Note: every value here is a machine-learned estimate of the named method's result; none was calculated or measured. Some random noise has been added.

For reference, the ML-estimated r2SCAN interfacial dopant segregation energy for a single B interstitial at the boundary between Ge(111) and a film of Nb3Ge (remark: an idealized interface) is about -2.4 eV.
Using ML-estimated r2SCAN, we find that the segregation energy (best interface site versus semiconductor bulk, negative values favour pile-up) for Se occupying one Si site in the interfacial region of Nb3Rh/Si(110) (remark: an idealized interface) is -2.30 eV.
The value we adopt for the ML-estimated r2SCAN energy of segregation (dopant at the optimal interface site minus dopant in the semiconductor) of an interface between PdSi and Si(110) containing the Te-on-Si substitution (remark: an idealized interface) is about -2.1 eV.
Property: segregation energy (final minus initial energy as the dopant leaves the semiconductor interior for the best interface site); system: the vanadium interstitial at the interface of Si(110) with an overlayer of Nb3Rh (remark: an idealized interface); ML-estimated r2SCAN value: -2.18 eV.
The ML-estimated r2SCAN data give the energy of segregation (dopant at the optimal interface site minus dopant in the semiconductor) for one O atom in an interstitial position at the buried interface of amorphous Ta0.7Ga0.3O2.2-covered Si(001) (remark: an idealized interface; a learned potential made the glass) as -0.2 eV.
Our ML-estimated r2SCAN estimate of the interface segregation energy for interstitial Hf at the buried interface of TaGe2-covered Si(001) (remark: an idealized interface) is -2.97 eV.
Note that the ML-estimated r2SCAN interface segregation energy (lowest-energy interface site minus semiconductor bulk site) for Al occupying one Si site at the junction of TiPt3 and Si(111) (remark: an idealized interface) is -1.7 eV.
ML-estimated r2SCAN predicts the segregation energy per atom (most stable interface position minus a position inside the semiconductor) for amorphous Al2Ti2O7 on Si(001) with one H atom in an interstitial position at the interface (remark: an idealized interface; a learned potential made the glass) to be about -0.8 eV.
Next is an interstitial Fe atom at the interface of Si(001) with an overlayer of amorphous La0.8Si0.2O1.6 (remark: an idealized interface; a learned potential made the glass), where ML-estimated r2SCAN puts the segregation energy (negative when the best interface site is more stable than a site inside the semiconductor) at -0.6 eV.
In the ML-estimated r2SCAN description of interstitial Au placed at the Ir-on-Si(111) interface (remark: an idealized interface), the interface segregation energy is about -2.3 eV.
The ML-estimated r2SCAN segregation energy (minimum dopant energy over interface sites minus its energy within the semiconductor) for As on the Si sublattice at the interface of Cu on Si(111) (remark: an idealized interface) is about -0.57 eV.
The interfacial dopant segregation energy obtained with ML-estimated r2SCAN for an extra Pt atom between lattice sites at the interface between alpha-FeSi2 and SiGe(001) (remark: an idealized interface) is -2.3 eV.
Using ML-estimated r2SCAN, we find that the interface segregation energy (referenced to the dopant inside the semiconductor, negative if the best interface site attracts it) for an interstitial Co atom at the interface of Si(111) with an overlayer of Ga (remark: an idealized interface) is -1.5 eV.
With the ML-estimated r2SCAN functional, the bulk-to-interface segregation energy for the ErSi/SiGe(001) interface with an interstitial Al atom (remark: an idealized interface) works out to about -2.7 eV.
For a system consisting of a substitutional Al atom at the junction of TiSi2 and SiGe(110) (remark: an idealized interface), the ML-estimated r2SCAN segregation energy (negative when the best interface site is more stable than a site inside the semiconductor) is -0.41 eV.
We report the ML-estimated r2SCAN segregation energy (minimum dopant energy over interface sites minus its energy within the semiconductor) for one Be atom in place of a host Ge atom at the junction of Pt and Ge(001) (remark: an idealized interface) as -1.1 eV.
The table lists the ML-estimated r2SCAN bulk-to-interface segregation energy for one Au atom in an interstitial position sitting between the HfIr3 film and the SiGe(110) surface (remark: an idealized interface) as about -1.7 eV.
